Approximate values: calculated results with some random noise added.

Within the approximate DFT-HSE06 approximation, the metastable (5-/4-) level's depth below the conduction band minimum for an oxygen monovacancy next to boron substituting for beryllium in wurtzite BeO (remark: B_Be–v_O(-5) can rearrange into a lower defect; B_Be–v_O(-5) is lower with its parts further apart; some electrons of B_Be–v_O(-5) may be the host's own; B_Be–v_O(-5) may not be converged; B_Be–v_O can rearrange into a lower defect) takes the value about 0.74 eV.
Note that the approximate r2SCAN+rVV10 with HSE06 band edges Ec(MoSeS) - Ec(ZrS2) for a MoSeS/ZrS2 van der Waals heterostructure is 0.7 eV.
The binding energy Eb for Fermi level at the valence band maximum (isolated defects minus complex) obtained with approximate DFT-HSE06 for N on Si's site next to Te on Si's site in diamond cubic Si (Fd-3m) is 0.84 eV.
Method: approximate DFT-HSE06; property: highest TS energy among impurity hops; structure: V_Ti-mediated Si_Ti diffusion in anatase TiO2 (4- charge state); value: about 1.63 eV.
Next is sodium substituting for zinc next to aluminum substituting for zinc in wurtzite ZnO (P6_3mc), where approximate DFT-r2SCAN puts the lowest calculated energy vs. the NN pair (charge 0, separation 4.56 Å) at 0.33 eV.
When hydrogen at an interstitial site next to a sulfur monovacancy in tungstenite (WS2) (P6_3/mmc) is treated with approximate DFT-HSE06, the binding energy Eb for Fermi level at the valence band maximum (isolated defects minus complex) is about 1.5 eV.
With the approximate r2SCAN+rVV10 with HSE06 band edges functional, the Ev(HfO2) - Ev(BaTiO3) for tetragonal BaTiO3 (100) covered by tetragonal HfO2 (001) works out to about -0.97 eV.
With approximate DFT-r2SCAN, the (-/0) level relative to the valence band maximum for zinc substituting for gallium next to silicon substituting for arsenic in zinc-blende GaAs is -0.15 eV.
As for interstitial sodium diffusion in hexagonal BN (1+ charge state), the migration energy barrier Em parallel to the (0 0 1) plane with approximate DFT-HSE06 comes out at 0.5 eV.
The value we adopt for the approximate DFT-r2SCAN (+/2+) level relative to the valence band maximum of Ge on Ga's site next to Zn on Ga's site in beta-Ga2O3 (C2/m) is about -0.15 eV.
In this work, the E_seg (relative to bulk Si0.75Ge0.25) for In in place of Ge or Si at the interface of Si on Si0.75Ge0.25(001) (1.66×10¹⁴ per cm²) (remark: the alloy is an ordered stand-in) at the approximate DFT-HSE06 level is 0.0 eV.
Note on Se migration by the vacancy mechanism in Ge (Fd-3m, diamond-cubic, on Ge's site, paired with a vacancy of Ge, charge -2): Em (3D) with approximate DFT-r2SCAN is about 1.64 eV.
Going by approximate r2SCAN+rVV10 with HSE06 band edges, the Ev(Sr2PdO3) - Ev(ZrO2) for tetragonal ZrO2 (100) covered by Sr2PdO3 (001) should be about 0.9 eV.
At the approximate DFT-r2SCAN level, the Em (3D, upper bound) for interstitial nickel diffusion in wurtzite ZnO (2+ charge state, unpaired electrons: 2) is about 1.3 eV.
When Si_Al or Si_In at the In0.5Al0.5As/InP(001) interface (0.72×10¹⁴ cm⁻²) is treated with approximate DFT-r2SCAN, the E_seg (relative to bulk InP) is -0.07 eV.
When LaSn3 on GaN(000-1) (remark: this method failed its lab check) is treated with approximate r2SCAN with HSE06 band edges, the Schottky barrier to the conduction band is about 0.8 eV.
Note that the approximate DFT-r2SCAN Em (3D, upper bound) for interstitial hafnium diffusion in 4H-SiC (neutral charge state) (remark: The lowest form's or the saddle's largest moves, in the smaller cell and then in HSE06, add up to over 0.8 Å, so HSE06's value is less sure) is 2.37 eV.
